Surrogate-model predictions

Q: What does ML-estimated r2SCAN+rVV10 give for γ-AgI(110) on a monoclinic ScTaO$_{4}$(110) substrate?
A: The W$_{sep}$ is 0.28 J/m².

Task: estimate the ML-estimated r2SCAN+rVV10 result for Ce(001) in contact with Al-terminated LiAlO$_{2}$(101) (γ-LiAlO2 type) (remark: this method failed a lab check: a work of adhesion's change between two substrates).
Answer: W$_{sep}$ 2.25 J/m²

Task: estimate the ML-estimated r2SCAN+rVV10 result for fcc Pd(111) on a rhombohedral CdCl$_{2}$(0001) substrate (remark: this method failed a lab check: work of separation).
Answer: W$_{sep}$ 0.54 J/m²

Task: estimate the ML-estimated r2SCAN+rVV10 result for tetragonal CoGa$_{3}$(111) on a rhombohedral RbLaSe$_{2}$(0001) substrate (remark: this method failed a lab check: work of separation).
Answer: W$_{sep}$ 0.47 J/m²

Task: estimate the ML-estimated r2SCAN+rVV10 result for Ir(111) in contact with TiSi$_{2}$(010) (C54 structure) (remark: this method has passed no lab check, and failed one on pairs that react).
Answer: W$_{sep}$ 4.53 J/m²

Q: What does ML-estimated r2SCAN+rVV10 give for Fm-3m DyH2(111) on Fm-3m Ag(110)?
A: The W$_{sep}$ is 1.7 J/m².

Q: What does ML-estimated r2SCAN+rVV10 give for Re(0001) in contact with Ta$_{2}$C(01−12) (anti-CdI2 type) (remark: this method has passed no lab check, and failed one on pairs that react)?
A: The W$_{sep}$ is 4.36 J/m².

Task: estimate the ML-estimated r2SCAN+rVV10 result for cubic MgAu(100) on a cubic TiIr$_{3}$(110) substrate.
Answer: W$_{sep}$ 3.58 J/m²

Q: What does ML-estimated r2SCAN+rVV10 give for cubic CaO(100) on a sillenite Bi$_{12}$SiO$_{20}$(100) substrate?
A: The W$_{sep}$ is 0.85 J/m².

Task: estimate the ML-estimated r2SCAN+rVV10 result for hexagonal LaSeF(10-14) on a half-Heusler VFeSb(110) substrate.
Answer: W$_{sep}$ 1.74 J/m²

Q: What does ML-estimated r2SCAN+rVV10 give for β-W(100) on a hexagonal Ti$_{5}$Si$_{3}$(10-10) substrate?
A: The W$_{sep}$ is 5.22 J/m².

Q: What does ML-estimated r2SCAN+rVV10 give for hexagonal Nb$_{2}$AlC(0001) on an orthorhombic Al$_{4}$CO$_{4}$(110) substrate (remark: this method failed a lab check: work of separation)?
A: The W$_{sep}$ is 1.84 J/m².

Q: What does ML-estimated r2SCAN+rVV10 give for B2 YAg(111) on a Heusler Co$_{2}$FeGa(111) substrate?
A: The W$_{sep}$ is 3.49 J/m².

Q: What does ML-estimated r2SCAN+rVV10 give for hexagonal ZrB$_{2}$(0001) on an orthorhombic IrSi(101) substrate?
A: The W$_{sep}$ is 4.87 J/m².

Q: What does ML-estimated r2SCAN+rVV10 give for Hf(0001) in contact with Y-terminated YB$_{2}$(11−21) (aluminium diboride type) (remark: this method has passed no lab check, and failed one on pairs that react)?
A: The W$_{sep}$ is 2.36 J/m².

Task: estimate the ML-estimated r2SCAN+rVV10 result for orthorhombic LaAsTe(001) on an enargite-type Cu$_{3}$PSe$_{4}$(010) substrate.
Answer: W$_{sep}$ 0.64 J/m²

Task: estimate the ML-estimated r2SCAN+rVV10 result for orthorhombic Pt$_{2}$Ge$_{3}$(100) on a β-Mo$_{2}$N(001) substrate.
Answer: W$_{sep}$ 2.75 J/m²

Q: What does ML-estimated r2SCAN+rVV10 give for hexagonal Ti$_{2}$AlC(0001) on a tetragonal K$_{2}$PdCl$_{4}$(100) substrate (remark: this method failed a lab check: work of separation)?
A: The W$_{sep}$ is 2.74 J/m².

Q: What does ML-estimated r2SCAN+rVV10 give for La(111) in contact with B-terminated TiB$_{2}$(0001) (aluminium diboride type) (remark: this method has passed no lab check, and failed one on pairs that react)?
A: The W$_{sep}$ is 4.52 J/m².

Q: What does ML-estimated r2SCAN+rVV10 give for hexagonal Be(0001) on a half-Heusler VFeSb(110) substrate (remark: this method failed a lab check: work of separation)?
A: The W$_{sep}$ is 3.03 J/m².

Task: estimate the ML-estimated r2SCAN+rVV10 result for Ce(001) in contact with Al-terminated V$_{2}$AlC(0001) (211 MAX type) (remark: this method has passed no lab check, and failed one on pairs that react).
Answer: W$_{sep}$ 2.6 J/m²

Q: What does ML-estimated r2SCAN+rVV10 give for rhombohedral La$_{4}$Ti$_{3}$O$_{12}$(10-14) on a hexagonal GaN(11-20) substrate?
A: The W$_{sep}$ is 1.7 J/m².

Q: What does ML-estimated r2SCAN+rVV10 give for hexagonal TiSe(10-10) on a Ruddlesden-Popper Ca$_{3}$Ti$_{2}$O$_{7}$(100) substrate (remark: this method failed a lab check: work of separation)?
A: The W$_{sep}$ is 0.32 J/m².

Task: estimate the ML-estimated r2SCAN+rVV10 result for hexagonal Mg(0001) on a hexagonal CdSe(10-10) substrate (remark: this method failed a lab check: work of separation).
Answer: W$_{sep}$ 0.77 J/m²